Estimated by a model fitted to DFT

We ran estimated r²SCAN+rVV10 on SrCaSi (100) with a HoTl (100) overlayer (remark: this method failed a lab check: work of separation) and found that its interface separation energy is 1.53 J m⁻².
When indium phosphate (011) with a ZrW2 (100) overlayer is calculated with estimated r²SCAN+rVV10 (remark: this method failed a lab check: work of separation), the interface separation energy is 2.86 J m⁻².
We ran estimated r²SCAN+rVV10 on Pm-3m VTc(111) on Fm-3m SrSe(100) (remark: this method failed a lab check: work of separation) and found that its interface separation energy is 1.26 J m⁻².
When YZn (100) with a beryllium (10-10) overlayer is calculated with estimated r²SCAN+rVV10, the interface separation energy is 3.18 J m⁻².
We ran estimated r²SCAN+rVV10 on aluminum tetraoxycarbide (110) with a potassium bismuthide (0001) overlayer and found that its interface separation energy is 0.73 J m⁻².
We ran estimated r²SCAN+rVV10 on P63/mmc GaS(0001) on Pbca PdSe2(001) and found that its interface separation energy is 0.27 J m⁻².
We ran estimated r²SCAN+rVV10 on t-HfO2 (001) with a rhenium (0001) overlayer (remark: this method failed a lab check: work of separation) and found that its interface separation energy is 1.39 J m⁻².
When AuZn (100) with a Cr5B3 (112) overlayer is calculated with estimated r²SCAN+rVV10, the interface separation energy is 3.66 J m⁻².
We ran estimated r²SCAN+rVV10 on Fd-3m ScNi2(111) on P-4m2 AlInAs2(100) [zincblende (110)] (remark: this method failed a lab check: work of separation) and found that its interface separation energy is 2.3 J m⁻².
We ran estimated r²SCAN+rVV10 on P21/m HfS3(001) on Ibam Ba2ZnBi2(010) and found that its interface separation energy is 0.73 J m⁻².
We ran estimated r²SCAN+rVV10 on strontium fluoride (111) with a LiPd (0001) overlayer (remark: this method failed a lab check: work of separation) and found that its interface separation energy is 0.64 J m⁻².
When lithium sulfide (110) with an osmium (10-10) overlayer is calculated with estimated r²SCAN+rVV10 (remark: this method failed a lab check: work of separation), the interface separation energy is 1.4 J m⁻².
When copper(I) bromide (110) with a lanthanum tantalate (100) overlayer is calculated with estimated r²SCAN+rVV10, the interface separation energy is 0.64 J m⁻².
We ran estimated r²SCAN+rVV10 on Pm-3m HoRh(111) on I4/m Ta4N5(100) and found that its interface separation energy is 3.23 J m⁻².
We ran estimated r²SCAN+rVV10 on Sr3BiN (100) with a tungsten diboride (0001) overlayer (remark: this method failed a lab check: work of separation) and found that its interface separation energy is 1.9 J m⁻².
We ran estimated r²SCAN+rVV10 on barium telluride (100) with a gold (110) overlayer (remark: this method failed a lab check: work of separation) and found that its interface separation energy is 1.06 J m⁻².
When Co2Al9 (101) with a Ti2GaC (0001) overlayer is calculated with estimated r²SCAN+rVV10, the interface separation energy is 4.14 J m⁻².
When a film of scandium (0001) on cubic perovskite-structured SrVO3 (110) is calculated with estimated r²SCAN+rVV10 (remark: this method has passed no lab check, and failed one on pairs that react), the work of interfacial separation per unit area is 3.38 J m⁻².
We ran estimated r²SCAN+rVV10 on tetragonal germanium dioxide (100) with a sodium iodide (100) overlayer and found that its interface separation energy is 0.32 J m⁻².
When indium (110) with a beryllium (0001) overlayer is calculated with estimated r²SCAN+rVV10, the interface separation energy is 1.43 J m⁻².
When Ga2AsP (112) [zincblende (110)] with a Co2FeAl (110) overlayer is calculated with estimated r²SCAN+rVV10 (remark: this method failed a lab check: work of separation), the interface separation energy is 2.34 J m⁻².
When AuSn (0001) with a niobium (110) overlayer is calculated with estimated r²SCAN+rVV10, the interface separation energy is 3.31 J m⁻².
We ran estimated r²SCAN+rVV10 on cubic carbon (110) with a thorium mononitride (111) overlayer (remark: this method failed a lab check: work of separation) and found that its interface separation energy is 4.85 J m⁻².
We ran estimated r²SCAN+rVV10 on BaCu2O2 (001) with a NbRh3 (100) overlayer (remark: this method failed a lab check: work of separation) and found that its interface separation energy is 2.66 J m⁻².